| Compound | Symmetry | Theory | Predicted band gap [eV] |
|---|---|---|---|
| MgYNiO4 | I4mm | ML-hybrid DFT (HSE06) | 0.00 |
| KTi2Cl7 | P-1 | ML-hybrid DFT (HSE06) | 2.57 |
| CsCuZrSe3 | Cmcm | ML-hybrid DFT (HSE06) | 0.97 |
| Sr4GeAsN5 | P-1 | ML-HSEsol | 2.22 |
| K2NaInSb2 | Cmce | ML-GW (G0W0 from r2SCAN) | 1.50 |
| GdNaW2O8 | P2/c | ML-hybrid DFT (HSE06) | 5.25 |
| AgNb3O8 | P3221 | ML-DD-RSH-CAM with spin-orbit coupling | 4.03 |
| HfNb2S9 | P21/m | ML-hybrid DFT (HSE06) | 0.64 |
| C14H6Br4F4I2N6 | P-1 | ML-hybrid DFT (HSE06) | 3.26 |
| TlSr2IO6 | R3 | ML-hybrid DFT (HSE06) | 3.42 |
| K4CeAc3S8 | R-3m | ML-hybrid DFT (HSE06) | 3.39 |
| CuNbSn3 | Cmcm | ML-hybrid DFT (HSE06) | 0.00 |
| Li3LuCl6 | C2 | ML-DD-r2SCANH with spin-orbit coupling | 8.80 |
| BaPtSn2La | I4mm | ML-hybrid DFT (HSE06) | 0.00 |
| K4BaI6 | R-3c | ML-hybrid DFT (HSE06) | 4.84 |
| LuKTe2 | P3m1 | ML-hybrid DFT (HSE06) | 1.99 |
| Ca3GaAs3 | P63/m | ML-hybrid DFT (HSE06) | 1.33 |
| Ca2BiAuCl8 | P42nm | ML-GW (G0W0 from r2SCAN) | 4.42 |
| Rb3VTeSe3 | Pnma | ML-G0W0 with spin-orbit coupling | 2.58 |
| AgAl2SbP4 | I-42m | ML-HSE06+D3 | 1.53 |
| Li2TiCl6 | R-3 | ML-hybrid DFT (HSE06) | 3.46 |
| Mg6CaHf(AlO3)6 | R-3 | ML-hybrid DFT (HSE06) | 5.97 |
| PdGa4O8 | C2/m | ML-HSE06+D3 | 3.21 |
| K2Al3Si6Mo2As | R3m | ML-hybrid DFT (HSE06) | 0.00 |
| Rb2KNaTc2O3(NiO4)2 | R3 | ML-hybrid DFT (HSE06) | 3.67 |
| HfGeF6 | P1 | ML-evGW0 | 8.69 |
| BiO2 | P2/c | ML-GW (G0W0 from r2SCAN) | 2.28 |
| LaBi3Se3S3 | I-4m2 | ML-hybrid DFT (HSE06) | 1.27 |
| Ca3Al2Ti3O12 | Ia-3d | ML-hybrid DFT (HSE06) | 5.77 |
| Sr3Al2Sb4 | Pnnm | ML-hybrid DFT (HSE06) | 0.70 |
| MnGeH3NO3 | R-3 | ML-hybrid DFT (HSE06) | 3.87 |
| PMoO5F | P1 | ML-hybrid DFT (HSE06) | 3.39 |